ML-r2SCAN predicts that CaHf(PO4)2 [Imm2] (remark: without LO-TO splitting) has a maximum zone-center phonon frequency (no LO-TO splitting) of 1173 1/cm.

ML-r2SCANh predicts that ZnSn2O5 [Cmcm] (remark: without LO-TO splitting) has a maximum zone-center phonon frequency (no LO-TO splitting) of 755 1/cm.

ML-r2SCAN+rVV10 gives TaTiSe5 [I-4m2] (remark: without LO-TO splitting) a maximum zone-center phonon frequency (no LO-TO splitting) of 298 1/cm.

ML-r2SCAN+U predicts that Sc2WN4 [Cm] (remark: without LO-TO splitting) has a maximum zone-center phonon frequency (no LO-TO splitting) of 873 1/cm.

ML-r2SCAN gives pseudo-hollandite TlCr5S8 (remark: without LO-TO splitting) a maximum zone-center phonon frequency (no LO-TO splitting) of 379 1/cm.

ML-r2SCAN+U gives BaMn(AsO4)2 [C2/m] (remark: without LO-TO splitting) a maximum zone-center phonon frequency (no LO-TO splitting) of 936 1/cm.

ML-r2SCAN predicts that Ni2MgO3 [P-3m1] (remark: without LO-TO splitting) has a maximum zone-center phonon frequency (no LO-TO splitting) of 580 1/cm.

ML-r2SCAN+rVV10 predicts that Cu(C4H4N2)(OCN) [P21] (remark: without LO-TO splitting) has a maximum zone-center phonon frequency (no LO-TO splitting) of 3300 1/cm.